1. Mg2P2O7 (P-3, #147): ML-r2SCAN compression modulus 111 GPa
2. Al0.9375Ga0.0625As0.0625P0.9375/GaAs0.8125P0.1875 on GaAs(001): ML-HSE06 with spin–orbit coupling (remark: this method failed a lab check) valence band offset (first layer relative to the second layer) -0.79 eV
3. La5Mg9 (R-3m), (01-18) surface: ML-r2SCAN surface formation energy 0.86 J/m^2
4. Pt(001) on ThO2(110) (fluorite structure): ML-r2SCAN+rVV10 with HSE06 band edges Schottky barrier to the conduction band 3.63 eV
5. potassium tungsten oxide (K16W7O29) (Pm, #6): ML-r2SCAN estimated VBM–CBM gap 3.09 eV
6. amorphous tellurium niobium aluminum oxide (Te0.46Nb0.39Al0.15O2.12): ML-r2SCAN with HSE06's shift (remark: a learned potential made the glass; this method failed a lab check) estimated optical band gap E_g from the Tauc plot 3.79 eV
7. Y2S3 (R-3c), (0001) surface: ML-r2SCAN+U+rVV10 ionization potential 7.56 eV
8. HfRe6Si2Mo4 (Cmcm, #63): ML-r2SCAN formation energy -0.27 eV/atom